Estimated by a model fitted to DFT

{"formula": "corundum (Al2O3)", "case": "substitutional P on the O site paired with substitutional Br on the O site", "xc": "ML-estimated HSE06 hybrid DFT", "remark": "shallow levels aren't counted", "E_c − ε(4+/3+) [eV]": 6.53}